Approximate values from a learned model for possibly hypothetical materials (not calculations):

[ML-r2SCAN with HSE06 band edges] monoclinic GaAgS₂ (Pm, monoclinic), antisite Ga on the S sublattice, optimal growth conditions for forming the defect (remark: further charges may be stable): energy of defect formation with the Fermi level at the gap centre = 2.5 eV
[ML-r2SCAN+rVV10] tetragonal Cr₅B₃(101)/hexagonal TiB₂(101̄1) interface, lattice match 2 (remark: this method failed a lab check): work of separation = 5.1 J/m2
[ML-r2SCAN+rVV10] Na2LiBiBr6 (R3): electron effective mass = 1.6 m_e
[ML-DFT-HSE06] trigonal PdYTeO₆ (P3̄1c, trigonal), antisite Pd on the Y sublattice (remark: further charges may be stable): ε(+1/0) − E_v = 0.2 eV
[ML-DFT-r2SCAN] rhombohedral Al₆Mg₃YHO₁₃ (R3, rhombohedral): predicted energy gap = 5.6 eV
[ML-DFT-r2SCAN] (201)-oriented orthorhombic Pd₂LaSi surface (Pnma, orthorhombic): vacuum work function = 3.5 eV
[ML-r2SCAN+rVV10 with HSE06 band edges] hexagonal WC(101̄0) on cubic ScPtSb(110) (remark: this method failed a lab check): n-type SBH = 0.7 eV
[ML-DFT-HSE06] LiSbSe2 (Cc), In on Sb's site (remark: further charges may be stable): ε(0/−1) − E_v = 0.8 eV